Surrogate-model predictions

Task: estimate the ML-r2SCAN+rVV10 result for rhombohedral CrGeTe3(0001) with a hexagonal MgB2(10-10) overlayer (remark: this method failed a lab check: work of separation).
Answer: work of separation 1.3 J/m2

Task: estimate the ML-r2SCAN+rVV10 result for cubic PtSn2(110) with a hexagonal NbSe2(0001) overlayer.
Answer: work of separation 0.7 J/m2

Q: What does ML-r2SCAN+rVV10 give for L12 NbIr3(100) with an oP10-CrB4(100) overlayer?
A: The work of separation is 5.7 J/m2.

Task: estimate the ML-r2SCAN+rVV10 result for chalcopyrite-type CuPN2(101) with a hexagonal LaGa2(10-12) overlayer (remark: this method failed a lab check: work of separation).
Answer: work of separation 3.3 J/m2

Task: estimate the ML-r2SCAN+rVV10 result for trigonal HfTe2(0001) with an A15 Cr3Si(111) overlayer.
Answer: work of separation 1.5 J/m2

Q: What does ML-r2SCAN+rVV10 give for I4/mmm Rb2HgO2(001) on Fm-3m PrN(100)?
A: The work of separation is 0.4 J/m2.

Task: estimate the ML-r2SCAN+rVV10 result for hexagonal Cd(0001) with an orthorhombic Pt2Ge3(100) overlayer.
Answer: work of separation 1.9 J/m2

Q: What does ML-r2SCAN+rVV10 give for rock-salt KH(100) with an orthorhombic Sb2S3(101) overlayer?
A: The work of separation is 0.4 J/m2.

Q: What does ML-r2SCAN+rVV10 give for P63/mmc Li3P(0001) on R-3m CuInO2(11-20)?
A: The work of separation is 1.4 J/m2.

Q: What does ML-r2SCAN+rVV10 give for C15 ScNi2(100) with a TiSi2(010) [Cmcm] overlayer?
A: The work of separation is 4.4 J/m2.

Task: estimate the ML-r2SCAN+rVV10 result for cubic CoSi2(110) with a cubic LaRu2(100) overlayer.
Answer: work of separation 3.7 J/m2

Task: estimate the ML-r2SCAN+rVV10 result for tetragonal CuGaSe2(101) with a hexagonal PtSb(10-10) overlayer (remark: this method failed a lab check: work of separation).
Answer: work of separation 0.6 J/m2

Task: estimate the ML-r2SCAN+rVV10 result for Fm-3m ScAs(100) on Im-3m Cs(100).
Answer: work of separation 0.6 J/m2

Q: What does ML-r2SCAN+rVV10 give for Fm-3m InTe(100) on P63/mmc Tl(10-10)?
A: The work of separation is 0.7 J/m2.

Task: estimate the ML-r2SCAN+rVV10 result for the S-terminated 211 MAX-type Ti2SC(0001)–Be(0001) interface (remark: this method has passed no lab check, and failed one on pairs that react).
Answer: work of separation 1.5 J/m2

Task: estimate the ML-r2SCAN+rVV10 result for cubic LuMg(100) with a trigonal Sb2Te(0001) overlayer.
Answer: work of separation 2.8 J/m2